Estimates, from a fitted model

ML-estimated highest Raman-active frequency [cm^-1]:
Na2PdSi1.96Ga0.04: 516
CsFeS₂O₈: 1269
TiCoBi₀.₉₄Au₀.₀₆PbO₆: 712
Rb₂Ag₂F: 187
Ta3As5: 282
RuFeBi: 233
CaAlGeH: 1210
NiSb₂Te₄: 188
H₅SeN: 3041
YGa₃(AlO₃)₄: 817
Cs₂MnNiO₄: 747
CsZnF₃: 415
P3̄m1 CuI₂: 183
Cs₂Na₀.₂Li₀.₈MnC₆N₆: 2130
CsRb2Br3: 96.0
LaTl3(BO3)4: 1324
Ta₂Cu₄O₉: 827
LiBr₀.₁₇Cl₀.₈₃: 237
Ag₂S₅: 499
NbSe₂H₂: 1980
CrO₂Zn: 625
Sr₂Fe₀.₁₆Ni₀.₈₄TeO₆: 755
Cs₂LiSc₀.₉₉Cr₀.₀₁F₆: 513
Sm₀.₉₇Eu₀.₀₃H₃O₃: 3625